Task: estimate the ML-r²SCAN+rVV10 result for amorphous silicon gallium tin oxide (Ga/(Si+Ga+Sn) = 0.23, Sn/(Si+Ga+Sn) = 0.13) (remark: a learned potential made the glass).
Answer: material density 3.21 g/cc

Q: What does ML-HSE06 give for the point defect Ni_O in aluminum vanadium oxide (AlVO₄) in I-4, #82 (remark: further charges may be stable)?
A: The transition level ε(0/-1) measured from the VBM is 4.57 eV.

Q: What does ML-r²SCAN+rVV10 give for amorphous silicon boron tellurium oxide (B/(Si+B+Te) = 0.15, Te/(Si+B+Te) = 0.1) (remark: a learned potential made the glass)?
A: The formation energy E_f is -2.73 eV atom⁻¹.

Q: What does ML-r²SCAN+U give for the (1 0 0) Al₄CoNiAsO₁₁ surface in C2/c, #15 (from the bulk band edges)?
A: The ionization potential (IP) is 7.30 eV.